Learned estimates of DFT results for known or invented materials (not simulated directly)

ML-DFT (r2SCAN) run on hexagonal W₃NiC₂ (P6₃/mmc), neutral nickel vacancy, Ni-rich limit finished: E_f = 1.60 eV
ML-DFT (r2SCAN) run on cubic Ba₂NF (Fd-3m), neutral nitrogen vacancy, N-rich limit finished: E_f = 1.99 eV
ML-DFT (r2SCAN) run on triclinic Te₃SeO₈ (P-1), neutral selenium vacancy, Se-rich limit finished: E_f = 3.81 eV
ML-r2SCAN+rVV10 run on triclinic H₇C₁₀NO₅F₄ (P-1), neutral carbon vacancy, C-rich limit finished: E_f = 0.41 eV
ML-DFT (r2SCAN) run on triclinic Ag₂W₂O₇ (P-1), neutral oxygen vacancy, O-rich limit finished: E_f = 3.86 eV
ML-DFT (r2SCAN) run on tetragonal Sr₂MnRhO₆ (I4/m), neutral oxygen vacancy, O-rich limit finished: E_f = 2.44 eV
ML-DFT (r2SCAN) run on rhombohedral Hg₃Al₂Se₆ (R3), neutral selenium vacancy, Se-rich limit finished: E_f = 1.47 eV
ML-r2SCAN+rVV10 run on orthorhombic Zr₃Zn₅ (Cmcm), neutral zinc vacancy, Zn-rich limit finished: E_f = 1.77 eV
ML-DFT (r2SCAN) run on AgAcO2 (R-3m), neutral Ac vacancy, Ac-rich finished: E_f = 12.45 eV
ML-DFT (r2SCAN) run on trigonal Ca₂SrO₃ (P-3m1), neutral calcium vacancy, Ca-rich limit finished: E_f = 8.90 eV
ML-DFT (r2SCAN) run on monoclinic Bi₃AsSe₃ (P2₁/m), neutral selenium vacancy, Se-rich limit finished: E_f = 1.40 eV
ML-r2SCAN+rVV10 run on tetragonal Tl₂Mg₅Se₈ (I-4m2), neutral magnesium vacancy, Mg-rich limit finished: E_f = 4.75 eV